# ML estimates for materials that may not exist

ML-r2SCAN meta-GGA run on PdAsO4 [C2/c] finished: effective mass of electrons = 6.6 m0
ML-r2SCAN meta-GGA run on SbTeO4 [C2] finished: effective mass of electrons = 1.04 m0
ML-r2SCAN+rVV10 run on Rb2CaCl4 [Pbam] finished: effective mass of electrons = 0.47 m0
ML-r2SCAN+rVV10 run on Tl2AgBiBr6 [R32] finished: effective mass of electrons = 0.64 m0
ML-r2SCAN meta-GGA run on Ti2O3(SO4) [P2/c] finished: effective mass of electrons = 3.0 m0
ML-r2SCAN+rVV10 run on AgMgCl3 [C2/c] finished: effective mass of electrons = 0.38 m0
ML-r2SCAN meta-GGA run on CdSiMoO6 [P-31c] finished: effective mass of electrons = 1.06 m0
ML-r2SCAN+U run on MgCrV(NO4)2F2 [P1] finished: effective mass of electrons = 7.6 m0